Calculated results with some random noise added

Crystal  Symmetry  Case  Method  Remark  Result
monoclinic Ga2O3  -  complex of C on the O site and Mg replacing a Ga atom  approximate HSE06  C_O–Mg_Ga(+5) has rearranged away from the named sites; C_O–Mg_Ga(+5) may not be converged; the host may rearrange around C_O–Mg_Ga(+5)  binding energy (Fermi level at mid-gap) 1.44 eV
HfZrO4  Pc  gallium atom occupying a hafnium site paired with tungsten in place of one hafnium atom, an ordered alloy  approximate HSE06  a level of Ga_Hf–W_Hf may be missing  binding energy (attraction positive) for Ga_Hf(0) + W_Hf(+2) → Ga_Hf–W_Hf(+2) 0.26 eV
wurtzite AlN  -  yttrium substituting for aluminum next to a V_N vacancy  approximate HSE06  -  binding energy at E_F = the valence band's top 0.99 eV
3C-GaP  -  Cd on Ga's site next to Zn on Ga's site  approximate HSE06  -  transition level above valence band (0/-1) -0.17 eV
4H-SiC  P63mc  interstitial C next to interstitial O  approximate HSE06  -  0/-1 level below the conduction band minimum -0.14 eV
zinc-blende AlAs  -  extra H atom between lattice sites and the V_Al defect side by side  approximate HSE06  v_Al–H_i can rearrange into a lower defect; v_Al can rearrange into a lower defect  equilibrium binding energy at the conduction band's bottom 0.41 eV
α-quartz SiO2  -  C on the O sublattice immediately neighbouring the Na interstitial  approximate HSE06  -  binding energy of the complex formed via C_O(-1) + Na_i(+1) → C_O–Na_i(0) 1.44 eV
m-ZrO2  -  nearest-neighbor pair of Sr in place of one Zr atom and C replacing an O atom  approximate HSE06  the host may rearrange around Sr_Zr(0)  binding energy in the neutral charge state 4.79 eV
corundum (Al2O3)  -  single Ti atom replacing Al next to Si at a site normally held by Al  approximate HSE06  -  ε(-1/-2) above the valence band maximum 7.08 eV
MgO  Fm-3m  nearest-neighbor pair of Li substituting for Mg and a Li_Mg substitution  approximate HSE06  -  energy released by the reaction Li_Mg(-1) + Li_Mg(0) → Li_Mg–Li_Mg(-1) 0.02 eV
cubic BN  -  N vacancy  approximate HSE06  v_N can rearrange into a lower defect  distance of the 0/-1 level below the conduction band 0.83 eV
zinc-blende GaAs  -  boron replacing a gallium atom paired with a missing arsenic atom  approximate HSE06  the host may rearrange around B_Ga–v_As(-1); B_Ga–v_As can rearrange into a lower defect  transition level above valence band (+1/-1) 0.84 eV
HfSiO4  I41/amd  N on O's site next to Si on Hf's site  approximate HSE06  N_O–Si_Hf(+4) may not be converged  transition level above valence band (+4/+3) 0.48 eV
zinc-blende ZnTe  -  H_i interstitial beside a Cl_Te substitution  approximate HSE06  -  binding energy for all-neutral constituents 2.64 eV
fcc gold  -  vacancy-mediated vanadium diffusion on the Au sublattice  approximate r²SCAN  -  3D migration barrier 0.85 eV
rhombohedral LaAlO3  -  N at an O site paired with a missing O atom  approximate HSE06  N_O–v_O(+5) may not be converged  depth of the +5/+3 level below the CBM 4.37 eV
germanium  -  1NN complex of Al at a site normally held by Ge with the O_i defect  approximate HSE06  -  binding energy (positive if they attract) (Al_Ge(-1) + O_i(0) → Al_Ge–O_i(-1)) 0.52 eV
anatase TiO2  I41/amd  complex of Al substituting for Ti and the Y_Ti substitutional defect at nearest-neighbour separation  approximate HSE06  the host may rearrange around Y_Ti(+1)  reaction energy gain for Al_Ti(-1) + Y_Ti(+1) → Al_Ti–Y_Ti(0) 0.63 eV
B4 ZnO  -  nearest-neighbour configuration of the V_O defect and one Si atom in place of a host Zn atom  approximate HSE06  Si_Zn–v_O(+4) may not be converged  distance of the +4/+2 level below the conduction band 1.08 eV
monoclinic HfO2  -  Ba on Hf's site next to Sc on Hf's site  approximate HSE06  the host may rearrange around Ba_Hf–Sc_Hf(0); the host may rearrange around Ba_Hf–Sc_Hf(-1)  thermodynamic charge transition level (0/-1) from the valence band 1.04 eV
C  Fd-3m  mobile interstitial Li, q = +1, diamond-cubic  approximate HSE06  -  activation energy for migration (in all three dimensions) 1.93 eV
BAs  -  Mg on B moving with a neighbouring V_B in the -4 charge state, zinc-blende  approximate r2SCAN  The guest and the vacancy have formal charges of one sign, so they may repel, and be kept together only by the definition; The r2SCAN search in 216 sites also met a path whose top is at only about 3.3 eV; The program warned of excitonic_instability at the lowest form or on the highest hop, so an electronic state may not be the lowest; At the highest saddle the closed shell isn't the lowest electronic state; In r2SCAN a state with 2 unpaired electrons is lower at the lowest form or the saddle, and no path was calculated in it  long-range migration barrier (in all three dimensions) 4.03 eV
BeO  P63mc  germanium migration by the interstitial mechanism, wurtzite, charge 0  approximate HSE06  -  kinetic barrier to long-range diffusion (within the (0 0 1) plane) 0.56 eV
hexagonal La2O3  P-3m1  interstitial O adjacent to substitutional Al on the La site  approximate HSE06  -  equilibrium binding energy at mid-gap 0.15 eV
zinc-blende SiGe  -  As_Si substitution next to Sn in place of one Ge atom, an ordered alloy  approximate HSE06  As_Si–Sn_Ge(+1) can rearrange into a lower defect; Sn_Ge(0) can rearrange into a lower defect  binding energy (positive if they attract) (between neutral defects) 0.48 eV
fcc Ni  -  C_i  approximate r2SCAN  -  migration barrier (in all three dimensions) 1.65 eV
diamond cubic Si  Fd-3m  interstitial C immediately neighbouring the C-on-Si substitution  approximate HSE06  -  stabilization energy of the pair in C_Si(0) + C_i(0) → C_Si–C_i(0) 1.38 eV
TiC  Fm-3m  F_i, rock-salt  approximate r2SCAN  -  energy barrier for diffusion (excluding formation) (in all three dimensions) 4.97 eV
fluorite CaF2  -  one Na atom in place of a host Ca atom adjacent to a vacancy left by a missing Ca atom  approximate HSE06  the host may rearrange around Na_Ca–v_Ca(0); the host may rearrange around v_Ca(0)  complex binding energy for total charge 0 1.36 eV
Ir  -  Al on the Ir site paired with a Ir vacancy, fcc  approximate r2SCAN  -  migration barrier (in all three dimensions) 2.19 eV
GeO2  -  Be_int with charge +2, α-quartz  approximate r2SCAN  -  migration barrier (along [0 0 1]) 0.07 eV
bixbyite In2O3  -  complex of Ge in place of one In atom and Mg in place of one In atom  approximate HSE06  -  stabilization energy of the pair in Ge_In(+1) + Mg_In(0) → Ge_In–Mg_In(+1) 0.13 eV